Estimates for ideal, clean interfaces

estimated r2SCAN+rVV10 run on Ce(001) on Mo-ended MoB2(0001) (rhombohedral MoB2 structure) (remark: this method has passed no lab check, and failed one on pairs that react) finished: work of separation = 3.22 J m⁻²
estimated r2SCAN+rVV10 run on Si (110)/RbSmSe2 (10-14) interface finished: work of separation = 0.76 J m⁻²
estimated r2SCAN+rVV10 run on Mo5Ge3 (110)/Nb3Si (110) interface finished: work of separation = 4.85 J m⁻²
estimated r2SCAN+rVV10 run on HoAuSn (110)/BP (110) interface finished: work of separation = 2.02 J m⁻²
estimated r2SCAN+rVV10 run on Fm-3m Pt(110) on P4/mmm MnPt(110) finished: work of separation = 4.39 J m⁻²
estimated r2SCAN+rVV10 run on Fm-3m Co2FeAl(100) on Pm-3m ScPt(111) finished: work of separation = 3.5 J m⁻²
estimated r2SCAN+rVV10 run on P2O5 (100)/InGaP2 (100) [zincblende (110)] interface finished: work of separation = 0.26 J m⁻²
estimated r2SCAN+rVV10 run on TiAl3 (101)/CoPt (001) interface finished: work of separation = 4.37 J m⁻²